Machine-learning estimates for materials that may not exist

Ge4SiSe6 in No. 9, phosphorus dopant on a silicon site (PSi); an ML model of the study of a defect (r2SCAN+rVV10, against HSE06's band edges) (remark: further charges may be stable); formation energy of the defect with the Fermi level at mid-gap, under growth conditions that favour it 1.08 eV
SiO2 in No. 154, fluorine dopant on an oxygen site (FO), in the growth regime where the defect forms most readily; ML-r2SCAN with HSE06 band edges (remark: further charges may be stable); energy of defect formation with the Fermi level at the gap centre 1.03 eV
Sn2K3Rb3O3I4 in No. 164, fluorine dopant on an iodine site (FI); an ML model of the study of a defect (r2SCAN+rVV10, against HSE06's band edges, with one trapped carrier's self-interaction removed) (remark: further charges may be stable); formation energy of the defect with the Fermi level at mid-gap, under growth conditions that favour it 0.99 eV
Hf2NaK3O6 in No. 12, interstitial potassium (K_i), in the growth regime where the defect forms most readily; ML-r2SCAN with HSE06 band edges (remark: further charges may be stable); energy of defect formation with the Fermi level at the gap centre 2.79 eV
Be2SnSiAs4 in I-4, Ru on Si's site; an ML model of the study of a defect (r2SCAN, against HSE06's band edges) (remark: further charges may be stable); formation energy of the defect with the Fermi level at mid-gap, under growth conditions that favour it 2.14 eV
Al32O47 in P2/m, O vacancy, in the growth that favours it most; ML-r2SCAN with HSE06 band edges (remark: further charges may be stable); energy of defect formation with the Fermi level at the gap centre 1.19 eV
Cu2InAlSeS3 in P1, Ce on Al's site; an ML model of the study of a defect (r2SCAN, against HSE06's band edges) (remark: further charges may be stable); formation energy of the defect with the Fermi level at mid-gap, under growth conditions that favour it 1.77 eV
Cd3CaS4 in No. 215, arsenic dopant on a sulfur site (AsS); an ML model of the study of a defect (r2SCAN+rVV10, against HSE06's band edges, with one trapped carrier's self-interaction removed) (remark: further charges may be stable); formation energy of the defect with the Fermi level at mid-gap, under growth conditions that favour it 1.51 eV
TiSnMoO7 in P21/m, Cl on O's site, in the growth that favours it most; ML-r2SCAN with HSE06 band edges (remark: further charges may be stable); energy of defect formation with the Fermi level at the gap centre 0.42 eV
ordered BaSe0.5S0.5 in No. 166, fluorine dopant on a sulfur site (FS), in the growth regime where the defect forms most readily; ML-r2SCAN+rVV10 with HSE06 band edges (remark: further charges may be stable); energy of defect formation with the Fermi level at the gap centre -0.58 eV
Ga4Sb3As in P-43m, interstitial Cl; an ML model of the study of a defect (r2SCAN+rVV10, against HSE06's band edges) (remark: further charges may be stable); formation energy of the defect with the Fermi level at mid-gap, under growth conditions that favour it 2.41 eV
cubic BN, beryllium dopant on a boron site (BeB); an ML model of the study of a defect (r2SCAN, against HSE06's band edges) (remark: further charges may be stable); formation energy of the defect with the Fermi level at mid-gap, under growth conditions that favour it 0.18 eV